Estimated by a model fitted to DFT

Compound	Theory	Remark	Ideal work of separation (W_sep) [J m-2]
Bi(01-12) deposited on SrCO3(101)	surrogate r²SCAN+rVV10	this method failed a lab check: work of separation	0.24
Pm-3m PrCd(111) on P63/mmc Zn(10-10)	surrogate r²SCAN+rVV10	-	2.03
P6/mmm LaZn5(10-10) on P-6m2 ZrTe(10-10)	surrogate r²SCAN+rVV10	-	1.35
Pm-3m BaZrO3(110) on Cmcm Gd3NbO7(100)	surrogate r²SCAN+rVV10	-	1.95